# Estimates from a network trained on simulations for real and hypothetical materials

[an ML model of a dielectric-dependent hybrid + spin-orbit coupling] CaTiO3/CaSnO3 on Ba0.5Sr0.5TiO3(001) (remark: this method failed a lab check): conduction-band offset (CaSnO₃ minus CaTiO₃) = 0.3 eV
[an ML model of a dielectric-dependent hybrid + spin-orbit coupling] SrSn₀.₅Ge₀.₅O₃/AgSbO₃ heterojunction, (001) orientation, at the in-plane lattice constant of SrTiO₃ (remark: this method failed a lab check): conduction-band offset (AgSbO₃ minus SrSn₀.₅Ge₀.₅O₃) = -1.7 eV
[an ML model of a dielectric-dependent hybrid + spin-orbit coupling] β-Al0.25In0.25Ga1.5O3/β-Al0.75Ga1.25O3 on β-Al0.5In0.5GaO3(−201) (remark: this method failed a lab check): conduction-band offset (β-Al₀.₇₅Ga₁.₂₅O₃ minus β-Al₀.₂₅In₀.₂₅Ga₁.₅O₃) = 0.4 eV
[an ML model of a dielectric-dependent hybrid + spin-orbit coupling] LaInO3/K0.5Ag0.5Ta0.25Nb0.75O3 on LaAl0.25Y0.75O3(001) (remark: this method failed a lab check): conduction-band offset (K₀.₅Ag₀.₅Ta₀.₂₅Nb₀.₇₅O₃ minus LaInO₃) = -1.8 eV
[an ML model of a dielectric-dependent hybrid + spin-orbit coupling] KSbO₃/Ba₀.₅Pb₀.₅Sn₀.₂₅Ti₀.₇₅O₃ heterojunction, (001) orientation, at the in-plane lattice constant of PbTiO₃ (remark: this method failed a lab check): conduction-band offset (Ba₀.₅Pb₀.₅Sn₀.₂₅Ti₀.₇₅O₃ minus KSbO₃) = 2.5 eV
[an ML model of a dielectric-dependent hybrid + spin-orbit coupling] La₀.₅Bi₀.₅LuO₃/NaSbO₃ heterojunction, (001) orientation, at the in-plane lattice constant of KTaO₃ (remark: this method failed a lab check): conduction-band offset (NaSbO₃ minus La₀.₅Bi₀.₅LuO₃) = -2.7 eV
[an ML model of a dielectric-dependent hybrid + spin-orbit coupling] Ca0.5Pb0.5Zr0.5Hf0.5O3/Ba0.5Pb0.5ZrO3 on Ba0.5Pb0.5SnO3(001) (remark: this method failed a lab check): conduction-band offset (Ba₀.₅Pb₀.₅ZrO₃ minus Ca₀.₅Pb₀.₅Zr₀.₅Hf₀.₅O₃) = -0.6 eV
[an ML model of a dielectric-dependent hybrid + spin-orbit coupling] K₀.₅Ag₀.₅NbO₃/YBi₀.₇₅In₀.₂₅O₃ heterojunction, (001) orientation, at the in-plane lattice constant of Ba₀.₅Pb₀.₅ZrO₃ (remark: this method failed a lab check): conduction-band offset (YBi₀.₇₅In₀.₂₅O₃ minus K₀.₅Ag₀.₅NbO₃) = 1.7 eV
[an ML model of a dielectric-dependent hybrid + spin-orbit coupling] Ca₀.₅Pb₀.₅Zr₀.₂₅Hf₀.₇₅O₃/KTaS₃ heterojunction, (001) orientation, at the in-plane lattice constant of K₀.₅Ag₀.₅TaO₃ (remark: this method failed a lab check): conduction-band offset (KTaS₃ minus Ca₀.₅Pb₀.₅Zr₀.₂₅Hf₀.₇₅O₃) = -2.4 eV
[an ML model of a dielectric-dependent hybrid + spin-orbit coupling] β-Al1.25In0.25Ga0.5O3/β-Al1.5Ga0.5O3 on β-AlIn0.25Ga0.75O3(010) (remark: this method failed a lab check): conduction-band offset (β-Al₁.₅Ga₀.₅O₃ minus β-Al₁.₂₅In₀.₂₅Ga₀.₅O₃) = 0.8 eV
[an ML model of a dielectric-dependent hybrid + spin-orbit coupling] β-AlGaO₃/β-(Al₀.₇₅In₀.₂₅)₂O₃ heterojunction, (2̄01) orientation, at the in-plane lattice constant of β-Al₀.₅Ga₁.₅O₃ (remark: this method failed a lab check): conduction-band offset (β-Al₁.₅In₀.₅O₃ minus β-AlGaO₃) = 0.1 eV
[an ML model of a dielectric-dependent hybrid + spin-orbit coupling] Sr₀.₅Pb₀.₅ZrO₃/Y₀.₅Bi₀.₅Al₀.₂₅Sc₀.₇₅O₃ heterojunction, (001) orientation, at the in-plane lattice constant of KTaO₃ (remark: this method failed a lab check): conduction-band offset (Y₀.₅Bi₀.₅Al₀.₂₅Sc₀.₇₅O₃ minus Sr₀.₅Pb₀.₅ZrO₃) = 0.1 eV
[an ML model of a dielectric-dependent hybrid + spin-orbit coupling] β-(Al₀.₃₇₅Ga₀.₆₂₅)₂O₃/β-(Al₀.₇₅Ga₀.₂₅)₂O₃ heterojunction, (010) orientation, at the in-plane lattice constant of β-Al₀.₂₅Ga₁.₇₅O₃ (remark: this method failed a lab check): conduction-band offset (β-Al₁.₅Ga₀.₅O₃ minus β-Al₀.₇₅Ga₁.₂₅O₃) = 0.7 eV
[an ML model of a dielectric-dependent hybrid + spin-orbit coupling] KTaO₃/AgTa₀.₅Nb₀.₅O₃ heterojunction, (001) orientation, at the in-plane lattice constant of Sr₀.₅Pb₀.₅SnO₃ (remark: this method failed a lab check): conduction-band offset (AgTa₀.₅Nb₀.₅O₃ minus KTaO₃) = -0.3 eV
[an ML model of a dielectric-dependent hybrid + spin-orbit coupling] LaSc₀.₅In₀.₅O₃/Ba₀.₅Sr₀.₅Sn₀.₂₅Ti₀.₇₅O₃ heterojunction, (001) orientation, at the in-plane lattice constant of Ba₀.₅Pb₀.₅TiO₃ (remark: this method failed a lab check): conduction-band offset (Ba₀.₅Sr₀.₅Sn₀.₂₅Ti₀.₇₅O₃ minus LaSc₀.₅In₀.₅O₃) = -2.9 eV
[an ML model of a dielectric-dependent hybrid + spin-orbit coupling] LaScO₃/Ba₀.₅Ca₀.₅Zr₀.₂₅Hf₀.₇₅O₃ heterojunction, (001) orientation, at the in-plane lattice constant of PbZr₀.₅Hf₀.₅O₃ (remark: this method failed a lab check): conduction-band offset (Ba₀.₅Ca₀.₅Zr₀.₂₅Hf₀.₇₅O₃ minus LaScO₃) = -0.7 eV
[an ML model of a dielectric-dependent hybrid + spin-orbit coupling] AgNbO₃/LaAl₀.₂₅Sc₀.₇₅O₃ heterojunction, (001) orientation, at the in-plane lattice constant of NaTa₀.₅Nb₀.₅O₃ (remark: this method failed a lab check): conduction-band offset (LaAl₀.₂₅Sc₀.₇₅O₃ minus AgNbO₃) = 3.3 eV
[an ML model of a dielectric-dependent hybrid + spin-orbit coupling] LaGaO₃/La₀.₅Bi₀.₅Al₀.₂₅Sc₀.₇₅O₃ heterojunction, (001) orientation, at the in-plane lattice constant of NdScO₃ (remark: this method failed a lab check): conduction-band offset (La₀.₅Bi₀.₅Al₀.₂₅Sc₀.₇₅O₃ minus LaGaO₃) = -0.9 eV
[an ML model of a dielectric-dependent hybrid + spin-orbit coupling] PbSnO₃/KNbO₃ heterojunction, (001) orientation, at the in-plane lattice constant of LaInO₃ (remark: this method failed a lab check): conduction-band offset (KNbO₃ minus PbSnO₃) = -0.5 eV
[an ML model of a dielectric-dependent hybrid + spin-orbit coupling] KTaO₃/Y₀.₅Bi₀.₅GaO₃ heterojunction, (001) orientation, at the in-plane lattice constant of NaNbO₃ (remark: this method failed a lab check): conduction-band offset (Y₀.₅Bi₀.₅GaO₃ minus KTaO₃) = 1.5 eV
[an ML model of a dielectric-dependent hybrid + spin-orbit coupling] NaTaO₃/PbHfO₃ heterojunction, (001) orientation, at the in-plane lattice constant of LaScO₃ (remark: this method failed a lab check): conduction-band offset (PbHfO₃ minus NaTaO₃) = 0.2 eV
[an ML model of a dielectric-dependent hybrid + spin-orbit coupling] β-Ga₂O₃/β-(Al₀.₆₂₅Ga₀.₃₇₅)₂O₃ heterojunction, (001) orientation, at the in-plane lattice constant of β-Al₀.₇₅In₀.₅Ga₀.₇₅O₃ (remark: this method failed a lab check): conduction-band offset (β-Al₁.₂₅Ga₀.₇₅O₃ minus β-Ga₂O₃) = 1.0 eV
[an ML model of a dielectric-dependent hybrid + spin-orbit coupling] β-Al0.75In0.5Ga0.75O3/β-In0.25Ga1.75O3 on β-Al1.25In0.25Ga0.5O3(010) (remark: this method failed a lab check): conduction-band offset (β-In₀.₂₅Ga₁.₇₅O₃ minus β-Al₀.₇₅In₀.₅Ga₀.₇₅O₃) = -0.2 eV
[an ML model of a dielectric-dependent hybrid + spin-orbit coupling] SrHfO₃/KNbO₃ heterojunction, (001) orientation, at the in-plane lattice constant of BiAl₀.₂₅Sc₀.₇₅O₃ (remark: this method failed a lab check): conduction-band offset (KNbO₃ minus SrHfO₃) = -3.1 eV